Formula & Theory & Remark & Static dielectric constant \\
\hline
amorphous Ba51Pb26Nb23 oxide & ML-r2SCAN meta-GGA & a learned potential made the glass & 16 \\
amorphous Ta59Ni27Hf14 oxide & ML-r2SCAN meta-GGA & a learned potential made the glass & 18 \\
non-crystalline Ga$_{0.2}$Sb$_{0.13}$Te$_{0.17}$Se$_{0.5}$ & ML-r2SCAN meta-GGA & a learned potential made the glass & 21 \\
amorphous Si52Mo42Nb6 oxide & ML-r2SCAN meta-GGA & a learned potential made the glass & 7.0 \\
non-crystalline W$_{0.91}$Nb$_{0.09}$O$_{2.955}$ & ML-r2SCAN meta-GGA & a learned potential made the glass & 13 \\
non-crystalline Zn$_{0.54}$In$_{0.23}$Si$_{0.13}$Sn$_{0.1}$O$_{1.345}$ & ML-r2SCAN meta-GGA & a learned potential made the glass & 13 \\
amorphous Ti56Ge24Si20 oxide & ML-r2SCAN meta-GGA & a learned potential made the glass & 13 \\
amorphous Hf37Ti27Fe23Y13 oxide & ML-r2SCAN meta-GGA & a learned potential made the glass & 21 \\
amorphous Sn78Ga8W8Mg6 oxide & ML-r2SCAN meta-GGA & a learned potential made the glass & 14 \\
amorphous Si61La30P9 oxide & ML-r2SCAN meta-GGA & a learned potential made the glass & 9 \\
non-crystalline Si$_{0.12}$As$_{0.43}$Se$_{0.45}$ & ML-r2SCAN meta-GGA & a learned potential made the glass & 9 \\
non-crystalline HfNbScO$_{x}$N$_{y}$ (Hf:Nb:Sc = 54:30:16, O:N = 82:18) & ML-r2SCAN meta-GGA & a learned potential made the glass & 23 \\
non-crystalline Zr$_{0.63}$Ta$_{0.15}$Al$_{0.12}$Y$_{0.1}$O$_{1.965}$ & ML-r2SCAN meta-GGA & a learned potential made the glass & 21 \\
non-crystalline Nb$_{0.21}$C$_{0.12}$H$_{0.67}$ (1.766 g/cm3) & ML-r2SCAN meta-GGA & a learned potential made the glass & 12 \\
melt-quenched amorphous TiGaO$_{x}$ (Ti:Ga = 58:42) & ML-r2SCAN meta-GGA & a learned potential made the glass & 20 \\
amorphous B68La21W11 oxide & ML-r2SCAN meta-GGA & a learned potential made the glass & 9 \\
non-crystalline Ta$_{0.68}$La$_{0.27}$Si$_{0.05}$O$_{2.205}$ & ML-r2SCAN meta-GGA & a learned potential made the glass & 19 \\
non-crystalline Ta$_{0.59}$Ti$_{0.27}$Al$_{0.14}$O$_{2.225}$ & ML-r2SCAN meta-GGA & a learned potential made the glass & 19 \\
non-crystalline Sn$_{0.63}$Ta$_{0.22}$W$_{0.15}$O$_{2.26}$ & ML-r2SCAN meta-GGA & a learned potential made the glass & 15 \\
non-crystalline NbZrAlO$_{x}$N$_{y}$ (Nb:Zr:Al = 49:40:11, O:N = 59:41) & ML-r2SCAN meta-GGA & a learned potential made the glass & 28 \\
amorphous Hf38Al34Sc17Si11 oxide & ML-r2SCAN meta-GGA & a learned potential made the glass & 14 \\
amorphous Zr80Hf11Y9 oxide & ML-r2SCAN meta-GGA & a learned potential made the glass & 23 \\
amorphous Sr17Ga4S46Te33 & ML-r2SCAN meta-GGA & a learned potential made the glass & 20 \\
non-crystalline Si$_{0.54}$Al$_{0.4}$B$_{0.06}$O$_{1.77}$ & ML-r2SCAN meta-GGA & a learned potential made the glass & 5.0 \\
non-crystalline Ag$_{0.22}$Si$_{0.28}$Te$_{0.5}$ & ML-r2SCAN meta-GGA & a learned potential made the glass & 19 \\
non-crystalline Hf$_{0.39}$Ge$_{0.3}$Sr$_{0.18}$Bi$_{0.13}$O$_{1.755}$ & ML-r2SCAN meta-GGA & a learned potential made the glass & 14 \\
non-crystalline W$_{0.19}$As$_{0.53}$Te$_{0.16}$Se$_{0.12}$ & ML-r2SCAN meta-GGA & a learned potential made the glass & 17 \\
non-crystalline Ti$_{0.69}$Ta$_{0.17}$Zn$_{0.14}$O$_{1.945}$ & ML-r2SCAN meta-GGA & a learned potential made the glass & 27 \\
non-crystalline B$_{0.53}$Si$_{0.41}$Zr$_{0.06}$O$_{1.735}$ & ML-r2SCAN meta-GGA & a learned potential made the glass & 4.1 \\
non-crystalline In$_{0.59}$Mg$_{0.22}$Sn$_{0.15}$Si$_{0.04}$O$_{1.485}$ & ML-r2SCAN meta-GGA & a learned potential made the glass & 14 \\
amorphous Ti58Co35Zr7 oxide & ML-r2SCAN meta-GGA & a learned potential made the glass & 25 \\
non-crystalline Hf$_{0.44}$Al$_{0.42}$La$_{0.14}$O$_{1.72}$ & ML-r2SCAN meta-GGA & a learned potential made the glass & 16 \\